Estimated by a model fitted to DFT

surrogate hybrid DFT (HSE06) predicts that a P–W defect pair (P<sub>Hf</sub>–W<sub>Hf</sub>) in monoclinic hafnium dioxide (P2<sub>1</sub>/c) has a binding energy of the complex for (P<sub>Hf</sub>–W<sub>Hf</sub>)<sup>2-</sup> formed from P<sub>Hf</sub><sup>-</sup> + W<sub>Hf</sub><sup>-</sup> (positive if bound) of 0.18 eV.